# Approximate values from a learned model for materials that may not exist

CrO₂(100) deposited on PdCoO₂(0001) by ML-r²SCAN+rVV10 -> contact potential difference 2.01 eV
I41/amd Sn(100) on Pm-3n W(100) by ML-r²SCAN+rVV10 -> contact potential difference -0.96 eV
In(001) deposited on ErAs(100) by ML-r²SCAN+rVV10 -> contact potential difference 0.00 eV
Pnma IrGe(101) on Fm-3m PtSn2(111) by ML-r²SCAN+rVV10 -> contact potential difference 0.71 eV
Ta₅B₆(010) deposited on CuAl₂(110) by ML-r²SCAN+rVV10 -> contact potential difference 0.84 eV
In(110) deposited on NiSi₂(111) by ML-r²SCAN+rVV10 -> contact potential difference -0.56 eV
Im-3m Na(111) on Fddd TiSi2(010) by ML-r²SCAN+rVV10 -> contact potential difference -1.93 eV
In(101) deposited on Cu(100) by ML-r²SCAN+rVV10 -> contact potential difference -0.63 eV